Estimated by a model fitted to DFT

formula; symmetry; case; functional; remark; result
α-aluminum oxide; -; lithium–chromium defect pair (Li_i–Cr_i); ML-estimated HSE06; shallow levels aren't counted; transition level above valence band (+3/+2) 3.13 eV
c-silicon; -; sodium–sodium defect pair (Na_i–Na_i); ML-HSE06; shallow levels aren't counted; transition level above valence band (+2/0) 0.98 eV
4H-silicon carbide; -; lithium–zinc defect pair (Li_i–Zn_C); estimated HSE06; -; binding energy (positive if they attract) (Zn_C(0) + Li_i(+1) → Zn_C–Li_i(+1)) 0.93 eV
ferroelectric orthorhombic hafnia; -; oxygen–magnesium defect pair (O_i–Mg_Hf); ML-predicted HSE06; -; binding energy (positive if they attract) (between neutral defects) 1.59 eV
monoclinic zirconium dioxide; P21/c, monoclinic; interstitial cobalt diffusion, q = +1; ML-r²SCAN; -; migration barrier 2.88 eV
monoclinic gallium(III) oxide; -; yttrium–gallium defect pair (Y_Ga–Ga_O); surrogate HSE06; shallow levels aren't counted; transition level above valence band (+5/+3) 1.51 eV
HfZrO4; Pc; La on Hf's site next to interstitial C, an ordered alloy; ML-estimated HSE06; shallow levels aren't counted; transition level above valence band (-1/-3) 3.85 eV
wurtzite AlN; P63mc; Mg on Al's site next to interstitial C; estimated HSE06; -; binding energy (positive if they attract) (Mg_Al(-1) + C_i(+4) → Mg_Al–C_i(+3)) 2.97 eV
wurtzite gallium nitride; -; manganese–phosphorus defect pair (Mn_i–P_N); estimated HSE06; shallow levels aren't counted; transition level below conduction band (+3/+2) 2.44 eV
wurtzite ZnO; P63mc; Re on Zn's site next to Ta on Zn's site; ML-estimated HSE06; -; binding energy (positive if they attract) (Re_Zn(+2) + Ta_Zn(+2) → Re_Zn–Ta_Zn(+4)) -1.31 eV